According to ML-DFT (r2SCAN), amorphous Si53Al39Ta8 oxide (remark: a learned potential made the glass) has a formation energy per atom of -2.97 eV atom⁻¹.

At the ML model of a dielectric-dependent hybrid + spin-orbit coupling level, the junction between PbHfO3 and Ba0.5Pb0.5SnO3 (substrate: Ba0.5Sr0.5HfO3(001)) (remark: this method failed a lab check) shows a ΔE_c (Ba0.5Pb0.5SnO3 relative to PbHfO3) of -1.31 eV.

According to ML-r2SCAN+rVV10 with HSE06 band edges, Fe(110) on KMgF3(110) (cubic perovskite structure) has a Φ_Bn of 3.24 eV.

At the ML-r2SCAN+rVV10 with HSE06 band edges level, the interface between Pb(111) and Sr-terminated SrHfO3(010) shows a Φ_Bn of 2.75 eV.